Within ML-DFT-r2SCAN, C$_{11}$H$_{11}$BrFeSi (No. 9) is found to have a r2SCAN E$_g$ w/o SOC of 3.14 eV.
Cs$_2$SiBr$_6$ (No. 225) was studied in ML-DFT-r2SCAN, where its r2SCAN E$_g$ w/o SOC equals 2.05 eV.
K$_3$InAs$_2$ (No. 15) was studied in ML-DFT-r2SCAN, where its r2SCAN E$_g$ w/o SOC equals 0.83 eV.
K2Y2TiS6 (C2/m) was studied in ML-DFT-r2SCAN, where its r2SCAN E$_g$ w/o SOC equals 1.63 eV.
Li$_4$OF$_2$ (No. 166) was studied in ML-DFT-r2SCAN, where its r2SCAN E$_g$ w/o SOC equals 5.50 eV.
RbNaSiTe$_3$ (No. 2) was studied in ML-DFT-r2SCAN, where its r2SCAN E$_g$ w/o SOC equals 1.42 eV.
Rb$_4$H$_2$BrF (No. 10) was studied in ML-DFT-r2SCAN, where its r2SCAN E$_g$ w/o SOC equals 3.82 eV.
Within ML-DFT-r2SCAN, Na$_2$AgAuF$_{12}$ (No. 12) is found to have a r2SCAN E$_g$ w/o SOC of 1.28 eV.
Within ML-DFT-r2SCAN, Cs$_2$AlHF$_4$ (No. 123) is found to have a r2SCAN E$_g$ w/o SOC of 5.68 eV.
LaTaS4 (I41md) was studied in ML-DFT-r2SCAN, where its r2SCAN E$_g$ w/o SOC equals 0.79 eV.
BaCdPbBr$_2$Cl$_6$ (No. 51) was studied in ML-DFT-r2SCAN, where its r2SCAN E$_g$ w/o SOC equals 1.24 eV.
Within ML-DFT-r2SCAN, Sr(OH)2 (P21/c) is found to have a r2SCAN E$_g$ w/o SOC of 5.17 eV.